Machine-learning estimates, not calculations

Calculations on the Na_Zn-Si_Zn pair in zinc-blende ZnSe (F-43m) with ML-estimated HSE06 yield an association energy for Na_Zn(-1) + Si_Zn(+2) → Na_Zn–Si_Zn(+1) of 0.88 eV.

Calculations on the B_Ga-Cl_As complex in zinc-blende GaAs with ML-HSE06 yield a fixed-charge binding energy (q = 0) of 0.32 eV.